Surrogate-model predictions

When boron on the germanium site next to interstitial carbon in α-Ge is calculated with surrogate HSE06 (remark: shallow levels aren't counted), the ε(0/-1) − E_V is 0.52 eV.

We ran estimated HSE06 on substitutional C on the O site and Cd at a site normally held by Zr side by side in HfZrO4 (space group Pc) (an ordered alloy) (remark: shallow levels aren't counted) and found that its 0/-2 thermodynamic level (from VBM) is 3.61 eV.

When a nearest-neighbor pair of titanium at a hafnium site and a strontium atom occupying a hafnium site in hafnon (HfSiO4) is calculated with surrogate HSE06 (remark: shallow levels aren't counted), the -2/-3 level relative to the VBM is 4.63 eV.

When Zn at an Al site next to an extra, interstitial F atom in α-Al2O3 is calculated with surrogate HSE06 (remark: shallow levels aren't counted), the +2/+1 level, VBM-referenced is 0.19 eV.

We ran ML-predicted HSE06 on a Ga vacancy beside Ag at a Ga site in wurtzite GaN (space group P63mc) (remark: shallow levels aren't counted) and found that its position of the 0/-1 level above the VBM is 1.52 eV.

When a single Y atom replacing Hf in the first coordination shell of an extra Ni atom between lattice sites in monoclinic HfO2 (space group P21/c) is calculated with ML-predicted HSE06 (remark: shallow levels aren't counted), the 0/-1 level relative to the VBM is 3.54 eV.

We ran surrogate HSE06 on the V_O-K_i complex in B4 ZnO (remark: shallow levels aren't counted) and found that its position of the +3/+1 level above the VBM is 1.13 eV.

When a single Fe atom replacing Al immediately neighbouring Y occupying one Al site in wurtzite AlN is calculated with ML-estimated HSE06 (remark: shallow levels aren't counted), the (0/-1) level measured from the valence band maximum is 3.32 eV.